Neural-network predictions (not calculations).

ML-r²SCAN gives the (101) surface of Cr3N2 (space group I4/mmm) a surface energy per unit area of 2.11 J/m2.

ML-r²SCAN predicts that a (0001)-oriented surface of TaO (tantalum monoxide) (space group P-6m2, hexagonal) has a surface energy per unit area of 0.89 J/m2.

ML-r²SCAN gives the (211) surface of Y3Au6Si2 (space group Im-3m) a surface energy per unit area of 1.17 J/m2.

ML-r²SCAN predicts that the NbBa2O3N (010) surface (space group Pnma, orthorhombic) has a surface energy per unit area of 0.69 J/m2.

ML-r²SCAN predicts that the NpTl5O6 (111) surface (space group C2/m, monoclinic) has a surface energy per unit area of 0.20 J/m2.

ML-r²SCAN gives the AlRhMn4 (102) surface (space group Amm2, orthorhombic) a surface energy per unit area of 1.81 J/m2.

ML-r²SCAN predicts that the (10-10) surface of YbAl2Ge2 (space group P-3m1) has a surface energy per unit area of 1.07 J/m2.

ML-r²SCAN predicts that the (101) surface of Er5Pt2Sn (space group I4/mcm) has a surface energy per unit area of 1.17 J/m2.

ML-r²SCAN gives the (110) surface of ScFe5 (space group P4/mmm) a surface energy per unit area of 2.08 J/m2.

ML-r²SCAN predicts that the Os3Sr2O8 (110) surface (space group C2/m, monoclinic) has a surface energy per unit area of 0.97 J/m2.

ML-r²SCAN gives the Ni9Cu2InHfAs6 (11-20) surface (space group R3m, rhombohedral) a surface energy per unit area of 1.20 J/m2.

ML-r²SCAN predicts that the NiCoB (233) surface (space group Ima2, orthorhombic) has a surface energy per unit area of 2.60 J/m2.

ML-r²SCAN predicts that the Hf3O (0001) surface (space group R32, rhombohedral) has a surface energy per unit area of 1.95 J/m2.

ML-r²SCAN gives the (010) surface of La2Mo4Ga3C3 (space group Cmcm) a surface energy per unit area of 1.46 J/m2.

ML-r²SCAN+rVV10 gives the PuURb2Se4 (100) surface (space group P2/m, monoclinic) a surface energy per unit area of 0.52 J/m2.

ML-r²SCAN predicts that the Ga2Hf (10-10) surface (space group P63/mmc, hexagonal) has a surface energy per unit area of 1.42 J/m2.